Predictions of a model fitted to DFT for materials that may not exist (not simulated directly)

Within ML-r2SCAN+U, Cs2UOCl5 [I4mm, #107] is found to have a conduction-band effective mass of 15.4 m0. Within ML-DFT-r2SCAN, NbVSi2Bi2Ru2 [Amm2, #38] is found to have an electrical resistivity at 300 K of 76 micro-ohm cm. Within ML-DFT-r2SCAN, the Mo3Nb–a-HfO2 interface (remark: a learned potential made the glass) is found to have an unrelaxed interfacial separation energy per unit area of 2.79 J/m^2. Within ML-r2SCAN with HSE06 band edges, a La_{Hg} center in HgBeSe2 [I-42d, #122] (in the growth that favours it most) (remark: further charges may be stable) is found to have a defect formation energy E^f for a mid-gap Fermi level of 1.51 eV. Within ML-DFT-r2SCAN, YbMo2C2 [R3m, #160] is found to have a K0 of 187 GPa. A F_{S} center in Rb2AgNbS4 [Fddd, #70] was studied in ML-r2SCAN+rVV10 with HSE06 band edges (remark: further charges may be stable), where its E(0/-1) - E_VBM equals 2.75 eV. Within ML-DFT-r2SCAN, BaLi2VRhS3 [P1, #1] is found to have a predicted electronic band gap of 0.55 eV. Ra3Hf2O7 [C2/m, #12] was studied in ML-r2SCAN, quasi-harmonic to first order, where its αV/3 at 300 K (r2SCAN) equals 8.5 ppm/K. Within ML-r2SCAN+rVV10 with HSE06 band edges, strontium telluride (100) [Fm-3m] on aluminum carbide (0001) [R-3m] is found to have a valence-band offset (SrTe minus Al4C3) of 0.01 eV. Within ML-r2SCAN+U, CuMo2PbO6 [P1] (at 300 K) is found to have a phonon thermal conductivity of the isotopically pure crystal of 2.53 W/m·K. Within ML-BEEF-vdW, on RPBE's structures, the AlHf2O3(031) surface [P21/m, #11] is found to have a ΔE_ads of H* (DFT, BEEF-vdW) of -0.59 eV. Within ML-DFT-r2SCAN, Ce2Hf2O5Te2 [P4/mmm, #123] is found to have an E_form of -3.19 eV per atom. LaMgPt2Ga [I-4m2, #119] was studied in ML-DFT-r2SCAN, where its K0 equals 107 GPa. Within ML-DFT-r2SCAN, Hf5Si4 [P41212, #92] is found to have a shear modulus μ of 95 GPa. Within ML-DFT-r2SCAN, La2Ag2O2TeSe [P4mm] is found to have a conduction-band effective mass of 0.32 m0. Yb6Y6Co23Cu23 [Cm, #8] was studied in ML-DFT-r2SCAN, where its K0 equals 115 GPa. BaSrN2As2 [Pnnm, #58] was studied in ML-r2SCAN+rVV10, where its K0 equals 43.5 GPa. Rb3Ca2ZrCd4F19 [C2, #5] was studied in ML-DFT-r2SCAN, where its conduction-band effective mass equals 0.64 m0. Within ML-DFT-HSE06, ZnLaPTe [Pmn21, #31] is found to have a predicted electronic band gap of 0.93 eV. Within ML-r2SCAN+rVV10, MgTe3 [Pmm2, #25] is found to have an E_form of -0.39 eV per atom. Within ML-DFT-r2SCAN, K2BaTiNi2As4 [P21/c, #14] is found to have a K0 of 35.4 GPa. bilayer BiOI was studied in ML-r2SCAN+rVV10 (remark: this method failed a lab check), where its separation work equals 0.270 J/m^2. Na8TiO6 [I-4] (at 300 K) was studied in ML-DFT-r2SCAN, where its phonon thermal conductivity of the isotopically pure crystal equals 3.18 W/m·K. Within ML-DFT-r2SCAN, Zn3P2Se4S4 [P3, #143] is found to have an isotopically pure average lattice thermal conductivity at 300 K (r2SCAN, BTE) of 3.06 W/m·K.